Please note that all values here are machine-learned estimates of the indicated method's results, not actual calculations or measurements. Some random noise has been added.

Result for the Hf interstitial bound to a complex of one vacancy and two P on adjoining lattice sites in Si (remark: all defects neutral), estimated HSE06 level, interstitial trapping energy: 3.3 eV.
What does estimated r²SCAN give for the work of separation (relaxed, with the impurity staying on whichever surface gives the lower energy) of TiN(001) on Ta₂C(01-12) (anti-CdI2 structure) with 7.4e14 atoms/cm² of Mg between them (remark: not checked against measurements)? 0.87 J/m2.
Property: trapping energy (energy released when the neutral cluster binds one more neutral interstitial); system: an extra Au atom between lattice sites added to a dopant-vacancy complex of composition Zn3V in diamond-cubic Ge (Fd3̄m, no. 227); estimated HSE06 value: about 3.7 eV.
Turning to the Mg_Ge substitutional defect at the junction of Sb and Ge(110) (remark: an idealized interface), the estimated r²SCAN dopant segregation energy (best interface site relative to the semiconductor interior, negative if the interface is preferred) amounts to -0.9 eV.
For the Sr_Ge–H_i pair in Ge (germanium), the binding energy (positive if they attract) (between neutral defects) at the estimated HSE06 level of theory is about 2.3 eV.
For the interface between Nb(110) and LaOCl(001) (matlockite structure) containing F at a dose of 5.9e14 cm^-2 (remark: not checked against measurements), estimated r²SCAN gives the work of separation (relaxed, with the impurity staying on whichever surface gives the lower energy) as 0.6 J/m2.
The value we adopt for the estimated r²SCAN segregation energy (best interface site versus semiconductor bulk, negative values favour pile-up) of substitutional Te located at the Si(111)/YCu₂ (relaxed from COD 2310298) boundary (remark: an idealized interface) is about -2.2 eV.
Q: What is the estimated r²SCAN interface segregation energy for one Zr atom in an interstitial position placed at the TaNi₂Ga-on-Si(110) interface (remark: an idealized interface)? A: about -2.3 eV.
The short answer is that the estimated HSE06 binding energy (positive means attraction) for neutral defects for a nearest-neighbor V_Si–Re_Si pair in zircon (ZrSiO₄) is about 6.3 eV.
Result for a complex of one vacancy and two Si on adjoining lattice sites in diamond-cubic Ge (Fd-3m) with one O atom in an interstitial position attached, estimated HSE06 level, neutral-interstitial binding energy: 3.4 eV.
Checked the estimated r2SCAN+rVV10 relaxed separation work for Ti-terminated Ti₂GaC(0001) (211 MAX structure) coated with Mg(0001), with C at 1.14 monolayer coverage at the boundary (remark: this method has passed no lab check, and failed one on pairs that react) and got 2.29 J/m2.
Estimated pair binding energy (neutral defects, energy released on pairing) for interstitial Ni neighboring interstitial Ni in elemental silicon (Si) (estimated HSE06): 0.51 eV.
